Q: What does ML-r2SCAN+rVV10 give for Rb3Pb2O3 (No. 129)?
A: The magnetic moment is 0.000 Bohr magnetons per atom.

Task: estimate the ML-DFT (r2SCAN) result for TiTaZrV (F-43m).
Answer: magnetic moment 0.002 Bohr magnetons per atom

Q: What does ML-r2SCAN+rVV10 give for HfCuTeP3O8 (No. 1)?
A: The magnetic moment is 0.000 Bohr magnetons per atom.

Task: estimate the ML-DFT (r2SCAN) result for MnRh6Li2 (No. 12).
Answer: magnetic moment 0.000 Bohr magnetons per atom